These calculated values have been blurred a little, so none is exact

compound	symmetry	system	functional	remark	result
monoclinic hafnium(IV) oxide	P21/c	W_Hf-V_O complex	approximate hybrid DFT (HSE06)	some electrons of W_Hf–v_O(-3) may be the host's own; some electrons of W_Hf(-3) may be the host's own	complex binding energy (n-type limit, EF = Ec, positive means attraction) 1.86 eV
α-quartz silicon(IV) oxide	P3221	As_Si-Sn_Si complex	approximate hybrid DFT (HSE06)	-	complex binding energy (As_Si^{•} + Sn_Si^{×} → (As_Si-Sn_Si)^{•}, positive means attraction) -0.19 eV
theta-Al2O3	C2/m	Hf on Al's site next to Si on Al's site	approximate hybrid DFT (HSE06)	-	complex binding energy (neutral pair from neutral constituents, positive means attraction) 1.77 eV
hexagonal gallium mononitride	-	As_N-C_N complex	approximate hybrid DFT (HSE06)	-	complex binding energy (As_N^{×} + C_N^{×} → (As_N-C_N)^{×}, positive means attraction) 0.65 eV